We study BaRbCsSb2F10, whose ML-estimated shear modulus is 12 GPa.

We study LiBa0.02Ca1.98HC3, whose ML-estimated shear modulus is 27 GPa.